A (01-11) slab of ScTa2 [P-3m1] was studied in ML-r²SCAN+rVV10, where its surface energy γ equals 2.15 J/m2.
Within ML-r²SCAN+rVV10, PdGaAs [F-43m] is found to have a predicted band-gap energy of 0.00 eV.
Tm2Mo3O12 [Pbcn] was studied in ML-r2SCAN, where its ΔEf equals -2.76 eV/atom.
Within ML-r²SCAN+U+rVV10, FeCo4Sb2Mo2F24 [C2/m] is found to have a predicted band-gap energy of 2.21 eV.
BaZn2In2 [P4/nmm] was studied in ML-r2SCAN, where its compression modulus equals 46.3 GPa.
A (10-11) slab of TiWB2 [P-3m1] was studied in ML-r2SCAN, where its electron work function equals 4.22 eV.
Within ML-r²SCAN+U, CoMgF5 [P-1] is found to have an effective mass (holes) of 16.4 mₑ.
Sc3Ir on amorphous HfO2 with 4.5 O/nm² between them was studied in ML-r2SCAN (remark: a learned potential made the glass; this method failed a lab check), where its effective work function equals 3.41 eV.
Within ML-HSEsol, Fe4SiS4 [I-4] is found to have a predicted band-gap energy of 1.14 eV.
germanium-arsenic-tellurium-selenium glass (18 at.% Ge, 8 at.% As, 63 at.% Te and 11 at.% Se) was studied in ML-r²SCAN+D3 (remark: a learned potential made the glass), where its formation energy equals 0.05 eV/atom.
ZrB12 on GaSb(110) was studied in ML-r²SCAN with HSE06 band edges (remark: this method failed a lab check), where its n-type Schottky barrier height equals 0.25 eV.
The (10-13) surface of BaBeSi [P63/mmc] was studied in ML-r²SCAN+rVV10, where its electron work function equals 2.46 eV.
Within ML-HSE06, arsenic-antimony-tellurium-sulfur glass (31 at.% As, 16 at.% Sb, 13 at.% Te and 40 at.% S) (remark: a learned potential made the glass) is found to have a predicted electronic gap not counting tail states of 1.96 eV.
PtGe2Te4 [C2/c] was studied in ML-HSE06, where its predicted band-gap energy equals 0.15 eV.
The (013) surface of ErCo5P3 [Pnma] was studied in ML-r2SCAN, where its surface energy γ equals 1.93 J/m2.
β-In0.25Ga1.75O3/β-AlIn0.25Ga0.75O3 on β-Al0.5Ga1.5O3(010) was studied in an ML model of a dielectric-dependent hybrid + spin-orbit coupling (remark: this method failed a lab check), where its conduction band offset Ec(β-AlIn0.25Ga0.75O3) − Ec(β-In0.25Ga1.75O3) equals 0.88 eV.